Machine-learning estimates

[ML-r2SCAN+SOC] Ba2AlHP4O14 (P-1, #2): spin-splitting parameter α of the conduction band = 0.0000 eV Å
[ML-r2SCAN+SOC] NaScGeO4 (Pnma, #62): spin-splitting parameter α of the conduction band = 0.0000 eV Å
[ML-r2SCAN+SOC] OsTe15O48 (R-3, #148): spin-splitting parameter α of the conduction band = 0.0000 eV Å
[ML-r2SCAN+SOC] CaGa2Te4 (Cccm, #66): spin-splitting parameter α of the conduction band = 0.0000 eV Å
[ML-r2SCAN+SOC] Fr3BSb2 (C2/c, #15): spin-splitting parameter α of the conduction band = 0.0000 eV Å
[ML-r2SCAN+SOC] Ra8Na2Sb6S3O21 (P-1): spin-splitting parameter α of the conduction band = 0.0000 eV Å
[ML-r2SCAN+SOC] Na2Mo4O13 (P-1, #2): spin-splitting parameter α of the conduction band = 0.0000 eV Å
[ML-r2SCAN+SOC] K2CdAs2O7 (C2/c, #15): spin-splitting parameter α of the conduction band = 0.0000 eV Å
[ML-r2SCAN+SOC] Pb2B5O9Br (Pnn2): spin-splitting parameter α of the conduction band = 0.5010 eV Å
[ML-r2SCAN+SOC] Se7H6Br6O6 (P-1, #2): spin-splitting parameter α of the conduction band = 0.0000 eV Å
[ML-r2SCAN+SOC] AgGaSi3O8 (P-1, #2): spin-splitting parameter α of the conduction band = 0.0000 eV Å
[ML-r2SCAN+SOC] C10F5AtO3 (P-1, #2): spin-splitting parameter α of the conduction band = 0.0000 eV Å
[ML-r2SCAN+SOC] AcSeF (P6_3/mmc, #194): spin-splitting parameter α of the conduction band = 0.0000 eV Å
[ML-r2SCAN+SOC] BaCaOTe (P-1): spin-splitting parameter α of the conduction band = 0.0000 eV Å
[ML-r2SCAN+SOC] Ca2SnSe3 (C2/c, #15): spin-splitting parameter α of the conduction band = 0.0000 eV Å
[ML-r2SCAN+SOC] Rb6GaBi4Rh (Ibam, #72): spin-splitting parameter α of the conduction band = 0.0000 eV Å
[ML-r2SCAN+SOC] BaAg2SiSe4 (I222, #23): spin-splitting parameter α of the conduction band = 0.0619 eV Å
[ML-r2SCAN+SOC] PdSiSe3 (C2/m): spin-splitting parameter α of the conduction band = 0.0000 eV Å
[ML-r2SCAN+SOC] Mg2CdN2 (I4/mmm, #139): spin-splitting parameter α of the conduction band = 0.0000 eV Å
[ML-r2SCAN+SOC] K3AtI2 (P-3m1): spin-splitting parameter α of the conduction band = 0.0000 eV Å
[ML-r2SCAN+SOC] GdTeO4F (C2/m, #12): spin-splitting parameter α of the conduction band = 0.0000 eV Å
[ML-r2SCAN+SOC] Bi2CdGeO6 (P2_1/c, #14): spin-splitting parameter α of the conduction band = 0.0000 eV Å
[ML-r2SCAN+SOC] BeB12CN (P21): spin-splitting parameter α of the conduction band = 0.0095 eV Å
[ML-r2SCAN+SOC] Sc2CdS4 (Fd-3m, #227): spin-splitting parameter α of the conduction band = 0.0000 eV Å